CsLiPbCl6 [P312]
functional: ML-r2SCAN+rVV10 shifted to the HSE06 gap
Abbe number: 11.5

K9IrPd3Br10Cl8 [Pmma]
functional: ML-r2SCAN+rVV10 shifted to the HSE06 gap
Abbe number: 13.3

Na2Ca2MnSiTe2 [P63]
functional: ML-r2SCAN+rVV10 shifted to the HSE06 gap
Abbe number: 6.9

C7H4Ag2N6 [P212121]
functional: ML-r2SCAN+rVV10 shifted to the HSE06 gap
Abbe number: 21.0

Ba₂Al(CO₃)F₅ [P2₁/c, #14]
functional: ML-r2SCAN shifted to the HSE06 gap
Abbe number: 84

Sr₃PbF₈ [I4/mmm, #139]
functional: ML-r2SCAN shifted to the HSE06 gap
Abbe number: 61.2

Tl₈TiMo₆O₂₄ [C2/m, #12]
functional: ML-r2SCAN shifted to the HSE06 gap
Abbe number: 20.5

BaBO(AsO₄) [C2/m, #12]
functional: ML-r2SCAN shifted to the HSE06 gap
Abbe number: 62.2